Estimates from a network trained on simulations for materials that may not exist:

According to ML-r2SCAN, the point defect Vac$_{Ni}^{0}$ in SrNi$_{2}$As$_{2}$ (Cm, monoclinic) (Ni-rich chemical potentials) has an energy of formation of 0.50 eV.

According to ML-r2SCAN+rVV10, amorphous Nb$_{0.36}$Sn$_{0.34}$P$_{0.3}$O$_{2.33}$ (remark: a learned potential made the glass) has a mass density ρ$_{m}$ of 4.36 g/cm^3.

At the ML-r2SCAN, quasi-harmonic to first order level, Lu2MoO6 (P2/c) shows a r²SCAN orientation-averaged coefficient of linear thermal expansion at room temperature of 7.9 ×10⁻⁶ K⁻¹.

According to ML-HSE06 with spin-orbit coupling where it matters, over all directions, Ga2Al5RhO12 (R3) has an electron effective mass of 2.8 m_0.

At the ML-r2SCAN level, K3V3InPO13 (P1) shows an electron effective mass of 13.9 m_0.

According to ML-r2SCAN, Ac$_{2}$BiIrO$_{8}$ (P$\bar{1}$, triclinic) (remark: without LO-TO splitting) has a top zone-centre optical mode of 696 cm⁻¹.

At the ML model of a dielectric-dependent hybrid+SOC level, the NaTaO$_{3}$–LaAl$_{0.5}$In$_{0.5}$O$_{3}$ heterointerface, (001) orientation, at the in-plane lattice constant of PbHfO$_{3}$ (remark: this method failed a lab check) shows a valence-band edge of NaTaO$_{3}$ above that of LaAl$_{0.5}$In$_{0.5}$O$_{3}$ of 0.18 eV.

At the ML-r2SCAN+U level, Sr$_{3}$PIrO$_{6}$ (C2/c, monoclinic) shows an electron effective mass of 2.07 m_0.

At the ML-r2SCAN+rVV10 level, 1L h-BN/Ni(111) shows an energy per unit area to separate the interface into unrelaxed slabs of 0.79 J/m².

According to ML-HSE06, RhTaO4 (Cmmm) has a predicted bandgap of 1.35 eV.

At the ML-r2SCAN level, Hf2Ta3Ca3O16 (P1) (remark: without LO-TO splitting) shows a top zone-centre optical mode of 933 cm⁻¹.

According to ML-r2SCAN, RhCuAl (013) (Pnma, orthorhombic) has a surface formation energy of 1.81 J/m².

At the ML-r2SCAN level, CuBeO$_{2}$ (I$\bar{4}$2d, tetragonal) shows a r2SCAN-calculated ε$_{inf}$ of 5.16.

At the ML-r2SCAN+rVV10 level, Ba$_{10}$Ge$_{3}$Sb$_{3}$ (Amm2, orthorhombic) shows a modulus of rigidity of 16.0 GPa.

At the ML-r2SCAN+rVV10 level, Sr(111) on LaGaO3(120) (orthorhombic perovskite structure) (remark: this method failed a lab check) shows a work of separation of 1.64 J/m².

At the ML-HSE06+SOC level, In0.8125Al0.1875As0.1875P0.8125/InP on GaAs(110) (remark: this method failed a lab check) shows a conduction-band edge of InP above that of In$_{0.8125}$Al$_{0.1875}$As$_{0.1875}$P$_{0.8125}$ of -0.15 eV.

According to ML-r2SCAN, silicon ditelluride (SiTe$_{2}$) (R$\bar{3}$m, rhombohedral) has a ρ(300 K) of 69 uOhm cm.

According to ML-PBEsol, SrScIr4 (F-43m) has a modulus of rigidity of 68 GPa.

At the ML-r2SCAN level, amorphous SiO2/HfO2 with an oxide layer of 75% In and 25% P (remark: a learned potential made the glass; this method failed a lab check; the HfO2 is largely crystalline) shows a threshold voltage shift ΔV$_{th}$ of -0.190 V.

According to ML-r2SCAN+rVV10, ZnGaNOF6 (Pnma) has a K$_{0}$ of 51.3 GPa.

At the ML-HSE06+SOC level, the In$_{0.125}$Al$_{0.6875}$Ga$_{0.1875}$As–InAlP (In fraction 0.5) heterointerface, (110) orientation, at the in-plane lattice constant of GaSb (remark: this method failed a lab check) shows a conduction-band edge of In$_{0.5}$Al$_{0.5}$P above that of In$_{0.125}$Al$_{0.6875}$Ga$_{0.1875}$As of -0.04 eV.

According to ML-r2SCAN with HSE06 band edges, Sc5Si3 on Si(001), with segregated Ti (remark: this method failed a lab check) has a Schottky barrier height for electrons of 0.18 eV.

At the ML-r2SCAN level, Ni$_{2}$YSb (P6$_{3}$/mmc, hexagonal) shows a ρ(300 K) of 28.7 uOhm cm.

According to ML-HSE06+SOC, the InAlP (In fraction 0.75)–Al$_{0.8125}$Ga$_{0.1875}$As$_{0.75}$Sb$_{0.25}$ heterointerface, (001) orientation, at the in-plane lattice constant of GaAs (remark: this method failed a lab check) has a valence-band edge of In$_{0.75}$Al$_{0.25}$P above that of Al$_{0.8125}$Ga$_{0.1875}$As$_{0.75}$Sb$_{0.25}$ of -0.56 eV.